Estimated by a model fitted to DFT

When N on O's site next to a vacancy of Hf in monoclinic HfO2 (space group P21/c) is calculated with ML-predicted DFT-HSE06, the binding energy (positive if they attract) (N_O(+3) + v_Hf(0) → N_O–v_Hf(+3)) is 5.97 eV. We ran surrogate DFT-HSE06 on the In_Ga–Si_N pair in wurtzite GaN and found that its binding energy (positive if they attract) (In_Ga(0) + Si_N(-1) → In_Ga–Si_N(-1)) is -0.04 eV.